Values estimated by a neural network (not calculations)

Task: estimate the ML-r2SCAN+D3 result for non-crystalline Ga₀.₅₈Sc₀.₁₂As₀.₃ (remark: a learned potential made the glass).
Answer: predicted bandgap energy with band tails omitted 1.87 eV

Task: estimate the ML-DFT (r2SCAN) result for monoclinic Mg₃WN₄ (Pm).
Answer: shear modulus 64 GPa

Q: What does ML-hybrid DFT (HSE06) give for As on the Se site in monoclinic ScSe₂ (C2/m) (remark: further charges may be stable)?
A: The transition level ε(0/-) measured from the VBM is 0.68 eV.

Q: What does ML-DFT (r2SCAN) give for Sm6InGaS12 (Immm)?
A: The hole effective mass mp* is 1.63 m₀.

Task: estimate the ML-DFT (r2SCAN) result for hexagonal LiLa₂Ni₂AgPd (P6/mmm).
Answer: E_f -0.36 eV per atom

Task: estimate the ML-DFT (r2SCAN) result for a crystalline WZrC₂ gate electrode on Al₂O₃ (remark: a learned potential made the glass; this method failed a lab check).
Answer: effective workfunction Φ_eff 3.86 eV

Task: estimate the ML-r2SCAN+U result for CaIn2CrO6 (P-1).
Answer: shear modulus 57 GPa

Task: estimate the ML model of a dielectric-dependent hybrid with spin–orbit coupling result for a KTaO₃/CaSn₀.₅Ge₀.₅O₃ heterostructure, (001) orientation, at the in-plane lattice constant of Ca₀.₅Pb₀.₅SnO₃ (remark: this method failed a lab check).
Answer: CBM of CaSn₀.₅Ge₀.₅O₃ relative to KTaO₃ 0.10 eV

Task: estimate the ML-DFT (r2SCAN) result for Sr2Au2Al (C2/c).
Answer: plasma frequency 3.15 eV

Task: estimate the ML-DFT (r2SCAN) result for hexagonal ErCdGe (P6₃mc).
Answer: E_f -0.61 eV per atom

Q: What does ML-DFT (r2SCAN) give for rhombohedral PrAlH₆ (R3̄m)?
A: The electron band mass is 0.41 m₀.

Task: estimate the ML-DFT (PBEsol) result for hexagonal TiTa₂AlB₄ (P6₃/mmc).
Answer: ρ(300 K) 13.8 μΩ-cm

Task: estimate the ML-r2SCAN+rVV10 result for monoclinic K₅ScTe₉P₂Au₂ (P2₁/c).
Answer: electron band mass 0.73 m₀

Task: estimate the ML-r2SCAN+rVV10 result for amorphous Al81Hf16Zr3 oxide (remark: a learned potential made the glass).
Answer: ΔEf -3.33 eV per atom

Q: What does ML-DFT (r2SCAN) give for cubic FeIrGaGe (F4̄3m)?
A: The predicted band gap Eg is 0.00 eV.

Task: estimate the ML-HSE06 with spin–orbit coupling result for a Si₀.₁₂₅Ge₀.₈₁₂₅Sn₀.₀₆₂₅/Si₀.₁₂₅Ge₀.₈₇₅ heterostructure, (001) orientation, at the in-plane lattice constant of Si₀.₉₃₇₅Sn₀.₀₆₂₅ (remark: this method failed a lab check).
Answer: CBM of Si₀.₁₂₅Ge₀.₈₇₅ relative to Si₀.₁₂₅Ge₀.₈₁₂₅Sn₀.₀₆₂₅ 0.02 eV

Q: What does an ML model of a dielectric-dependent hybrid with spin–orbit coupling give for a Ca₀.₅Pb₀.₅HfO₃/Sr₀.₅Pb₀.₅Zr₀.₅Ti₀.₅O₃ heterostructure, (001) orientation, at the in-plane lattice constant of BaZr₀.₂₅Ge₀.₇₅O₃ (remark: this method failed a lab check)?
A: The CBM of Sr₀.₅Pb₀.₅Zr₀.₅Ti₀.₅O₃ relative to Ca₀.₅Pb₀.₅HfO₃ is -1.18 eV.

Task: estimate the ML-r2SCAN+rVV10 result for orthorhombic Cs₂HgS₂ (Pbam).
Answer: hole effective mass mp* 2.86 m₀

Q: What does ML-r2SCAN+rVV10 with HSE06 band edges give for 1L WSSe (S side down) on an Al(110) electrode (remark: this method failed a lab check)?
A: The n-type Schottky barrier is 0.31 eV.

Task: estimate the ML-r2SCANh result for tetragonal AlCrTaO₆ (P4₂nm).
Answer: optical permittivity ε_opt 6.06

Q: What does ML-DFT (r2SCAN) give for the (111) surface of Sc2GeAu (P4/mmm)?
A: The workfunction is 3.87 eV.

Q: What does ML-r2SCAN+rVV10 give for a (111)-oriented tetragonal Fe₂CuAgSe₄ surface (I4̄2m)?
A: The γ_surf is 0.59 J/m2.

Task: estimate the ML-r2SCAN+rVV10 with HSE06 band edges result for a Fe(110) coating on KCl(110).
Answer: n-type Schottky barrier 2.16 eV

Q: What does ML-DFT (r2SCAN) give for non-crystalline Co₀.₄₂W₀.₂₂Si₀.₀₃B₀.₃₃ (remark: a learned potential made the glass)?
A: The ΔEf is 0.00 eV per atom.

Q: What does ML-r2SCAN+rVV10 give for 1L SnSe₂ on a Pt(111) electrode?
A: The unrelaxed work of separation W_sep is 1.90 J/m2.

Task: estimate the ML-r2SCAN+rVV10 result for orthorhombic Ba₃Nd₂GdLuS₉ (Aea2).
Answer: electron band mass 0.57 m₀

Q: What does ML-r2SCAN+rVV10 give for 2L-ZrTe₂I₂ (remark: this method failed a lab check)?
A: The work of adhesion (Wad) is 0.231 J/m2.

Q: What does ML-DFT (r2SCAN) give for a neutral Al vacancy in Ba4Al2Si2O11 (C2) (Al-rich)?
A: The formation energy is 11.01 eV.

Task: estimate the ML-DFT (r2SCAN) result for non-crystalline W–Fe (75 at.% W and 25 at.% Fe) (remark: a learned potential made the glass).
Answer: ΔEf 0.39 eV per atom

Q: What does ML-DFT (r2SCAN) give for an InPb gate electrode on Al₂O₃ (remark: a learned potential made the glass; this method failed a lab check)?
A: The effective workfunction Φ_eff is 4.02 eV.

Q: What does ML-r2SCAN+rVV10 give for rhombohedral Hg₂GeSb₄Se₇S₄ (R3) (remark: without LO-TO splitting)?
A: The ω_max(Γ) is 333 1/cm.

Q: What does ML-DFT (r2SCAN) give for a FeIr gate electrode on ZrO₂ (remark: a learned potential made the glass)?
A: The unrelaxed work of separation is 2.20 J/m2.